Estimated by a model fitted to DFT

| compound | symmetry | case | method | binding energy with the Fermi level at the conduction band's bottom [eV] |
|---|---|---|---|---|
| o-HfO2 | Pca21 | Cd substituting for Hf directly beside the Cd_Hf substitutional defect | ML-estimated HSE06 | -0.53 |